# Output of a DFT surrogate for possibly hypothetical materials

We ran ML-r²SCAN+rVV10 with HSE06 band edges on the CuZn (110)–SnO<sub>2</sub> (110) interface and found that its electron barrier is -0.21 eV.
We ran ML-r²SCAN+rVV10 with HSE06 band edges on the Rh (111)–MgCO<sub>3</sub> (10−14) interface and found that its electron barrier is 3.00 eV.
When the Pt<sub>3</sub>Sn (111)–MgO (001) interface is calculated with ML-r²SCAN+rVV10 with HSE06 band edges, the electron barrier is 4.05 eV.
We ran ML-r²SCAN+rVV10 with HSE06 band edges on CuAu(101) on La2O3(0001) (A-type sesquioxide structure) and found that its electron barrier is 2.65 eV.
We ran ML-r²SCAN+rVV10 with HSE06 band edges on the CoAl (110)–CaTiO<sub>3</sub> (100) interface and found that its electron barrier is 0.15 eV.
We ran ML-r²SCAN+rVV10 with HSE06 band edges on Mo(110) on LaInO3(001) (orthorhombic perovskite structure) and found that its electron barrier is 0.83 eV.
When the Ga (010)–Zr-terminated SrZrO<sub>3</sub> (101) interface is calculated with ML-r²SCAN+rVV10 with HSE06 band edges, the electron barrier is 1.84 eV.
We ran ML-r²SCAN+rVV10 with HSE06 band edges on the Zn (0001)–La<sub>2</sub>SiO<sub>5</sub> (−101) interface and found that its electron barrier is 2.67 eV.
We ran ML-r²SCAN+rVV10 with HSE06 band edges on the Pb (001)–CeO<sub>2</sub> (111) interface and found that its electron barrier is 0.85 eV.
When the Pt (111)–YF<sub>3</sub> (001) interface is calculated with ML-r²SCAN+rVV10 with HSE06 band edges, the electron barrier is 5.49 eV.
When the Ru (0001)–AlF<sub>3</sub> (11−20) interface is calculated with ML-r²SCAN+rVV10 with HSE06 band edges, the electron barrier is 2.28 eV.
We ran ML-r²SCAN+rVV10 with HSE06 band edges on Fe(110) on ZrO2(110) (polar orthorhombic hafnia structure) and found that its electron barrier is 1.83 eV.
When the W (110)–diamond-structured C (111) interface is calculated with ML-r²SCAN+rVV10 with HSE06 band edges, the electron barrier is 4.05 eV.
We ran ML-r²SCAN+rVV10 with HSE06 band edges on the Cu (001)–KTaO<sub>3</sub> (110) interface and found that its electron barrier is -0.38 eV.
When the Co (0001)–Mg<sub>2</sub>SiO<sub>4</sub> (100) interface is calculated with ML-r²SCAN+rVV10 with HSE06 band edges, the electron barrier is 3.48 eV.
When the CuPd (110)–Li-terminated LiAlO<sub>2</sub> (101) interface is calculated with ML-r²SCAN+rVV10 with HSE06 band edges, the electron barrier is 3.12 eV.
We ran ML-r²SCAN+rVV10 with HSE06 band edges on the V (110)–ZrSiO<sub>4</sub> (100) interface and found that its electron barrier is 1.76 eV.
We ran ML-r²SCAN+rVV10 with HSE06 band edges on the Sr (001)–BeAl<sub>2</sub>O<sub>4</sub> (100) interface and found that its electron barrier is 3.56 eV.
When the Rh (001)–Li-terminated LiAlO<sub>2</sub> (101) interface is calculated with ML-r²SCAN+rVV10 with HSE06 band edges, the electron barrier is 2.84 eV.
We ran ML-r²SCAN+rVV10 with HSE06 band edges on La(111) on ThO2(110) (fluorite structure) and found that its electron barrier is 1.65 eV.
We ran ML-r²SCAN+rVV10 with HSE06 band edges on the Na (110)–diamond-structured C (001) interface and found that its electron barrier is 4.00 eV.
When Fe(110) on Bi2O3(−101) (bismite structure) is calculated with ML-r²SCAN+rVV10 with HSE06 band edges, the electron barrier is 1.30 eV.
We ran ML-r²SCAN+rVV10 with HSE06 band edges on the Al (001)–Y<sub>2</sub>Si<sub>2</sub>O<sub>7</sub> (110) interface and found that its electron barrier is 1.82 eV.
When the Co (0001)–CaWO<sub>4</sub> (112) interface is calculated with ML-r²SCAN+rVV10 with HSE06 band edges, the electron barrier is 1.38 eV.
We ran ML-r²SCAN+rVV10 with HSE06 band edges on the Co (0001)–YOF (0001) interface and found that its electron barrier is 3.08 eV.
When the Cu (001)–CaF<sub>2</sub> (110) interface is calculated with ML-r²SCAN+rVV10 with HSE06 band edges, the electron barrier is 4.24 eV.
We ran ML-r²SCAN+rVV10 with HSE06 band edges on the Cr (110)–4H-structured SiC (11−20) interface and found that its electron barrier is 1.35 eV.
We ran ML-r²SCAN+rVV10 with HSE06 band edges on the CuZn (110)–LiF (110) interface and found that its electron barrier is 5.93 eV.
When the Hf (0001)–YF<sub>3</sub> (111) interface is calculated with ML-r²SCAN+rVV10 with HSE06 band edges, the electron barrier is 3.12 eV.
We ran ML-r²SCAN+rVV10 with HSE06 band edges on Cu3Au(111) on PbWO4(101) (scheelite structure) and found that its electron barrier is 2.07 eV.
When the CuPd (110)–LiTaO<sub>3</sub> (11−20) interface is calculated with ML-r²SCAN+rVV10 with HSE06 band edges, the electron barrier is 1.70 eV.
When the Ga (010)–Bi<sub>2</sub>O<sub>3</sub> (010) interface is calculated with ML-r²SCAN+rVV10 with HSE06 band edges, the electron barrier is 1.09 eV.